Provenance: each value below was estimated by a machine-learned model emulating the named method, and none was calculated or measured. Some random noise has been added.

Turning to Ni(111) bonded to ZrO2(001) (baddeleyite structure) with O at a coverage of 1/3 ML in between (remark: this method failed a lab check: a work of adhesion's change between two substrates), the estimated r2SCAN+rVV10 work of separation (relaxed, with the impurity staying on whichever surface gives the lower energy) amounts to 1.30 J/m².
Result for the Zr-on-Al substitution in the first coordination shell of the Pt_i defect in wurtzite AlN, estimated HSE06 level, neutral binding energy (referenced to the two isolated neutral defects, positive if pairing is favoured): 1.16 eV.
Method: estimated r2SCAN; property: relaxed adhesion energy (work per area to split the interface, minimized over which surface keeps the impurity); structure: MnP-type NiGe(111) coated with Cu(111), with B at 2/3 monolayer coverage at the boundary (remark: not checked against measurements); value: about 1.7 J/m2.
For reference, the estimated r2SCAN best-site segregation energy for the Sn-on-Ge substitution sitting between the Cr film and the Ge(001) surface (remark: an idealized interface) is -0.2 eV.
Modelling B at an interstitial site held at the Zn2V cluster in germanium with estimated HSE06, one finds that the attachment energy (one extra neutral interstitial joining a neutral cluster, positive if bound) is 4.1 eV.
Estimated r2SCAN | the Cl_i defect at the interface that Si(110) forms with ScGa3 (relaxed from COD 1523115) (remark: an idealized interface) | segregation energy per atom (most stable interface position minus a position inside the semiconductor) | -2.38 eV
This section concerns a vacant lattice site directly beside Ag at a site normally held by Si in Si, whose pair dissociation energy (energy needed to split the neutral pair into isolated neutral defects) in estimated HSE06 is 2.2 eV.
The estimated HSE06 result for the pair stabilization energy (energy saved by combining two neutral defects into a neutral complex) of a single Ta interstitial adjacent to Ni at a site normally held by Ge in SiGe, ordered as zinc blende (the real alloy is random) is 2.1 eV.
The short answer is that the estimated r2SCAN+rVV10 work of adhesion (energy per area to part the interface into relaxed surfaces, leaving the impurity where the energy is lower) for the Au(001)/O-ended PtCoO2(0001) (delafossite structure) interface after the addition of 1.1e15 Cl atoms per square centimetre (remark: this method has passed no lab check, and failed one on pairs that react) is about 0.5 J/m².
The entry for Ge containing a substitutional Te atom and an interstitial H atom as nearest neighbours records the estimated HSE06 defect binding energy (pair and separate parts all uncharged, positive means bound) as about 1.0 eV.
With estimated HSE06, the neutral-state binding energy for a substitutional Ca atom in the first coordination shell of Te substituting for Si in Si is about 3.0 eV.
With estimated HSE06, the complex binding energy (sum of the two neutral formation energies minus that of the neutral pair) for the nearest-neighbour configuration of C at an interstitial site and C at a site normally held by O in hexagonal La2O3 is about 4.7 eV.
The estimated HSE06 value of the defect-pair binding energy for the Ge_Si substitutional defect and the Sr_Si substitutional defect in adjacent positions in the Si lattice (remark: all defects neutral) is 0.19 eV.
The predicted complex binding energy (sum of the two neutral formation energies minus that of the neutral pair) for Mo on the Si sublattice and the Sc-on-Si substitution on neighbouring sites in silicon, using estimated HSE06, is 2.65 eV.
With the estimated r2SCAN functional, the energy of segregation (dopant at the optimal interface site minus dopant in the semiconductor) for the amorphous Y0.8Sr0.2O1.4/Si(001) heterointerface hosting In substituting for Si (remark: an idealized interface; a learned potential made the glass) works out to 0.1 eV.
The estimated r2SCAN value of the segregation energy per dopant atom for an interface between V and Ge(110) containing interstitial Ag (remark: an idealized interface) is about -2.09 eV.
